Crystal	Method	Remark	Rigid work of separation [J/m2]
crystalline HfGaC2 on amorphous ZrO2	ML-DFT-r2SCAN	a learned potential made the glass	3.08
a-HfO2/AlRh interface, interfacial oxygen 4.5 nm⁻²	ML-DFT-r2SCAN	a learned potential made the glass	3.78
largely disordered NbW on amorphous HfO2 with 7 O/nm² between them	ML-DFT-r2SCAN	a learned potential made the glass	3.11
crystalline HfW on amorphous HfSiO4	ML-DFT-r2SCAN	a learned potential made the glass	2.94
crystalline CuZrN2 on amorphous Al2O3 with 4.5 O/nm² between them	ML-DFT-r2SCAN	a learned potential made the glass	3.06
a-ZrO2/Pb3Tc interface	ML-DFT-r2SCAN	a learned potential made the glass	0.26
a-HfO2/HfMg interface	ML-DFT-r2SCAN	a learned potential made the glass	2.37
a-HfSiO4/Ti3Sn interface	ML-DFT-r2SCAN	a learned potential made the glass	1.39
a-HfO2/Ir3Re interface	ML-DFT-r2SCAN	a learned potential made the glass	1.99
a-HfO2/largely disordered HfPb interface	ML-DFT-r2SCAN	a learned potential made the glass	2.13
a-HfSiO4/AlBa interface	ML-DFT-r2SCAN	a learned potential made the glass	2.01
a-ZrO2/Bi3Ba interface, interfacial oxygen 7 nm⁻²	ML-DFT-r2SCAN	a learned potential made the glass	2.81
Lu3Ba on amorphous Al2O3	ML-DFT-r2SCAN	a learned potential made the glass	3.05
crystalline W3AlN4 on amorphous SiO2	ML-DFT-r2SCAN	a learned potential made the glass	1.06
AgZn on amorphous HfO2	ML-DFT-r2SCAN	a learned potential made the glass	0.77
Fe3Rh on amorphous Al2O3	ML-DFT-r2SCAN	a learned potential made the glass	1.80
a-HfO2/crystalline IrTa interface, interfacial oxygen 7 nm⁻²	ML-DFT-r2SCAN	a learned potential made the glass	3.38
a-SiO2/crystalline Ti3Zn interface	ML-DFT-r2SCAN	a learned potential made the glass	2.94
a-Al2O3/Bi3Zr interface, interfacial oxygen 4.5 nm⁻²	ML-DFT-r2SCAN	a learned potential made the glass	2.32
largely disordered NiPb on amorphous ZrO2 with 4.5 O/nm² between them	ML-DFT-r2SCAN	a learned potential made the glass	1.73
crystalline Ta3TiN4 on amorphous Al2O3 with 4.5 O/nm² between them	ML-DFT-r2SCAN	a learned potential made the glass	3.98
a-SiO2/MgPt interface	ML-DFT-r2SCAN	a learned potential made the glass	1.25
a-Al2O3/PtSb interface	ML-DFT-r2SCAN	a learned potential made the glass	0.17
a-HfO2/largely disordered CaW interface	ML-DFT-r2SCAN	a learned potential made the glass	3.50